Estimates for ideal, clean interfaces

formula & functional & remark & work of separation [J/m²] \\
\hline
Al(111)/Pd₂Si(0001) interface & surrogate r2SCAN+rVV10 & this method has passed no lab check, and failed one on pairs that react & 2.8 \\
Fm-3m Co2MnGe(100) on Fm-3m Ag(100) & surrogate r2SCAN+rVV10 & - & 3.3 \\